Machine-learning estimates, not calculations

Within surrogate r²SCAN+rVV10, the tetragonal PtS(100)/rhombohedral Sb₂Te₂Se(0001) interface is found to have an interfacial work of separation of 0.92 J/m^2. the face-centered cubic Au(111)/tetragonal SrAu₂O₄(110) interface was studied in surrogate r²SCAN+rVV10 (remark: this method failed a lab check: work of separation), where its interfacial work of separation equals 1.47 J/m^2. Pnma BaI2(001) on R-3c InF3(0001) was studied in surrogate r²SCAN+rVV10, where its interfacial work of separation equals 0.62 J/m^2. the cubic GaAs(110)/cubic Ca₃SnO(110) interface was studied in surrogate r²SCAN+rVV10, where its interfacial work of separation equals 0.97 J/m^2.